Neither calculated nor measured, every value below is a machine-learned model's estimate of what the named method would find. Some random noise has been added.

Our ML-predicted r2SCAN estimate of the relaxed separation energy per unit area for the interface between V(110) and fluorite-type PbF2(111) containing 5.5e14 Cl atoms per square centimetre (remark: not checked against measurements) is 0.8 J/m².
For Pd(111) on RuO2(110) (rutile structure) with S at an areal density of 11.5 nm^-2 between them (remark: not checked against measurements), ML-predicted r2SCAN gives the relaxed adhesion energy (work per area to split the interface, minimized over which surface keeps the impurity) as 0.43 J/m².
What does ML-predicted r2SCAN+rVV10 give for the work of separation after relaxation of a layer of In(101) on a substrate of aluminium diboride-type MgB2(10-11) with 4.4e14 atoms/cm² of S sandwiched between them (remark: this method has passed no lab check, and failed one on pairs that react)? 1.05 J/m2.
The entry for Ni(001) deposited over Cr impurities at 1.3e15 cm⁻² on Ta-ended ε-TaN-type TaN(0001) (remark: not checked against measurements) records the ML-predicted r2SCAN relaxed separation work as 5.0 J/m2.
Question: For the W(110)-on-Co2Si-type Ni2Si(210) interface carrying an amount of Mn equivalent to 0.61 ML (remark: this method has passed no lab check, and failed one on pairs that react), what is the relaxed film-substrate work of separation in ML-predicted r2SCAN+rVV10? Answer: about 4.55 J/m2.
The ML-predicted r2SCAN number for the interfacial work of separation of an interface holding O at an areal density of 6.5 nm^-2 between Cu(111) and B-ended HfB2(0001) (aluminium diboride structure) (remark: not checked against measurements) is 0.77 J/m².
Modelling the Mg(0001)/rock salt-type LiF(110) junction incorporating 12.8 atoms of Cl per square nanometre (remark: this method failed a lab check: a work of adhesion's change between two substrates) with ML-predicted r2SCAN+rVV10, one finds that the relaxed interfacial work of separation is about 0.5 J/m².
For the Cr(110)/fluorite-type SrF2(111) junction incorporating 0.89 ML of B (remark: this method failed a lab check: a work of adhesion's change between two substrates), the interfacial work of separation at the ML-predicted r2SCAN+rVV10 level of theory is 0.6 J/m2.
